Neural-network predictions for possibly hypothetical materials:

* hexagonal Ni<sub>5</sub>As<sub>3</sub>O<sub>12</sub>Br in P6<sub>3</sub>/m: ML-r2SCAN predicted bandgap volume deformation potential α<sub>V</sub> -3.5 eV